Surrogate-model predictions

{"compound": "monoclinic HfO2", "space_group": "P21/c", "system": "defect pair of the manganese interstitial and a lutetium substitutional on hafnium (Mn_i–Lu_Hf)", "method": "ML-HSE06", "remark": "shallow levels aren't counted", "transition level above valence band (+2/+1) [eV]": 2.21}